These calculated values have been blurred a little, so none is exact

When the P_Si substitutional defect as a nearest neighbour of substitutional Ti on the Si site in 4H-SiC (P63mc) is calculated with approximate HSE06, the association energy for P_Si(+1) + Ti_Si(-1) → P_Si–Ti_Si(0) is 0.88 eV.
We ran approximate HSE06 on W occupying one Hf site paired with one Mg atom in place of a host Hf atom at nearest-neighbour distance in monoclinic HfO2 (remark: the host may rearrange around Mg_Hf–W_Hf(+2)) and found that its binding energy (attraction positive) for Mg_Hf(0) + W_Hf(+2) → Mg_Hf–W_Hf(+2) is -0.04 eV.
When the S_N-N_i complex in wurtzite GaN (P63mc) is calculated with approximate HSE06, the fixed-charge binding energy (q = +1) is -1.37 eV.
We ran approximate HSE06 on F on O's site next to Ti on Al's site in α-Al2O3 and found that its binding energy (positive if they attract) (between neutral defects) is 3.09 eV.
When a single Mg atom replacing Si in the first coordination shell of a single C atom replacing O in α-quartz SiO2 (P3221) is calculated with approximate HSE06 (remark: the host may rearrange around Mg_Si(0)), the E_B (neutral) is 5.62 eV.
When Si on Zr's site next to Ti on Zr's site in monoclinic ZrO2 (P21/c) is calculated with approximate HSE06 (remark: the host may rearrange around Si_Zr–Ti_Zr(+3); the host may rearrange around Ti_Zr(+2)), the binding energy of the +3 complex is 0.26 eV.
When a hafnium atom occupying an aluminum site paired with yttrium on the aluminum site in 2H-AlN is calculated with approximate HSE06, the binding energy at E_F = the valence band's top is 0.03 eV.
We ran approximate HSE06 on the V_Zn-H_i pair in cubic ZnS and found that its binding energy (positive if they attract) (v_Zn(-2) + H_i(+1) → v_Zn–H_i(-1)) is 2.38 eV.
We ran approximate HSE06 on nitrogen in place of one sulfur atom beside nitrogen at a sulfur site in bulk 2H-WS2 and found that its fixed-charge binding energy for N_S(0) + N_S(0) → N_S–N_S(0) is 0.23 eV.
When substitutional P on the Si site directly beside P substituting for Ge in zinc-blende SiGe (an ordered alloy) is calculated with approximate HSE06 (remark: P_Ge–P_Si can rearrange into a lower defect; P_Si(+1) can rearrange into a lower defect), the binding energy of the pair in charge state 0 is 0.61 eV.
We ran approximate HSE06 on a nearest-neighbor pair of a N_Si substitution and Bi at a Si site in silicon and found that its energy gain upon Bi_Si(+1) + N_Si(-1) → Bi_Si–N_Si(0) is 2.28 eV.
When the F_O-F_O complex in anatase TiO2 (I41/amd) is calculated with approximate HSE06, the complex binding energy for total charge +2 is -0.15 eV.